Within ML-r2SCAN meta-GGA, LaNi4Au (No. 65) is found to have a 11 component of the elastic stiffness tensor in Voigt notation of 218 GPa.

Within ML-r2SCAN meta-GGA, Hf3Mn2Co (No. 123) is found to have a 11 component of the elastic stiffness tensor in Voigt notation of 258 GPa.

GeNb6Ru (No. 139) was studied in ML-r2SCAN meta-GGA, where its 11 component of the elastic stiffness tensor in Voigt notation equals 277 GPa.

Within ML-r2SCAN+rVV10, P14H18Br2Cl2N2 (No. 2) is found to have a 11 component of the elastic stiffness tensor in Voigt notation of 22 GPa.

Within ML-r2SCAN+rVV10, C4O4CuBrN2S (No. 2) is found to have a 11 component of the elastic stiffness tensor in Voigt notation of 31 GPa.

Ba5In4Al (No. 123) was studied in ML-r2SCAN meta-GGA, where its 11 component of the elastic stiffness tensor in Voigt notation equals 38 GPa.

Within ML-r2SCAN meta-GGA, Fe3O2 (P-62c) is found to have a 11 component of the elastic stiffness tensor in Voigt notation of 233 GPa.

Co3SiBi2Te12 (Amm2) was studied in ML-r2SCAN+rVV10, where its 11 component of the elastic stiffness tensor in Voigt notation equals 86 GPa.